Machine-learning estimates, not calculations

- Ag, Au(Ag) diffusing via V(Ag), fcc: ML-predicted r2SCAN migration barrier 0.82 eV